crystal & functional & remark & work of adhesion W_ad for rigid separation [J m-2] \\
\hline
Re₃Mo on zirconia & ML-r²SCAN & a learned potential made the glass & 2.98 \\
HfPd on hafnium silicate & ML-r²SCAN & a learned potential made the glass & 2.22 \\
crystalline Ta₃WN₄ on alumina, with 2 interfacial O atoms per nm² & ML-r²SCAN & a learned potential made the glass & 1.64 \\
Sr3Be on amorphous Al2O3 & ML-r²SCAN & a learned potential made the glass & 2.61 \\
Co₃Fe on silica & ML-r²SCAN & a learned potential made the glass & 1.12 \\
NiPt on amorphous SiO2 & ML-r²SCAN & a learned potential made the glass & 0.60 \\
crystalline Ir₃Zn on alumina & ML-r²SCAN & a learned potential made the glass & 1.26 \\
crystalline TaAlC2 on amorphous HfSiO4 & ML-r²SCAN & a learned potential made the glass & 1.37 \\
crystalline V₃Hf on hafnium oxide & ML-r²SCAN & a learned potential made the glass & 3.97 \\
crystalline Hf₃NbN₄ on alumina & ML-r²SCAN & a learned potential made the glass & 0.99 \\
Mn₃Ca on alumina & ML-r²SCAN & a learned potential made the glass & 2.22 \\
IrPt on hafnium oxide, with 4.5 interfacial O atoms per nm² & ML-r²SCAN & a learned potential made the glass & 2.07 \\
Ca₃Ir on silica & ML-r²SCAN & a learned potential made the glass & 2.44 \\
Sb₃W on zirconia, with 2 interfacial O atoms per nm² & ML-r²SCAN & a learned potential made the glass & 1.15 \\
largely disordered W₃La on alumina & ML-r²SCAN & a learned potential made the glass & 3.42 \\
osmium on silica & ML-r²SCAN & a learned potential made the glass & 0.82 \\
largely disordered Mg₃Nb on alumina & ML-r²SCAN & a learned potential made the glass & 2.41 \\
WZr on amorphous ZrO2 & ML-r²SCAN & a learned potential made the glass & 3.81 \\
CrIr on zirconia & ML-r²SCAN & a learned potential made the glass & 2.86 \\
Al₃Ca on alumina & ML-r²SCAN & a learned potential made the glass & 1.65 \\
largely disordered VHf on amorphous HfO2 & ML-r²SCAN & a learned potential made the glass & 4.20 \\
largely disordered Sr₃Ag on zirconia & ML-r²SCAN & a learned potential made the glass & 3.24 \\
Mo3Mg on amorphous SiO2 & ML-r²SCAN & a learned potential made the glass & 1.47 \\
crystalline Ta3Mo on amorphous Al2O3 with 4.5 O/nm² between them & ML-r²SCAN & a learned potential made the glass & 2.17 \\
crystalline IrRu on zirconia, with 7 interfacial O atoms per nm² & ML-r²SCAN & a learned potential made the glass & 1.65 \\
Tc₃Ni on zirconia, with 2 interfacial O atoms per nm² & ML-r²SCAN & a learned potential made the glass & 2.66 \\
W₃Si on hafnium oxide & ML-r²SCAN & a learned potential made the glass & 2.08 \\
largely disordered BaAl on amorphous ZrO2 with 7 O/nm² between them & ML-r²SCAN & a learned potential made the glass & 3.08 \\
Ru₃Mg on hafnium oxide & ML-r²SCAN & a learned potential made the glass & 2.61 \\
ZrAg on amorphous ZrO2 & ML-r²SCAN & a learned potential made the glass & 2.58 \\
crystalline Ti₃Mo on hafnium oxide & ML-r²SCAN & a learned potential made the glass & 4.04 \\
crystalline TaNbN₂ on hafnium silicate & ML-r²SCAN & a learned potential made the glass & 0.75 \\